- monoclinic Cl₃H₂Rb (space group C2/c), temperature: 300: ML-r2SCAN+rVV10 isotropic average of the lattice thermal conductivity tensor at room temperature without isotopic disorder (phonon Boltzmann equation, r2SCAN meta-GGA) 0.64 W m-1 K-1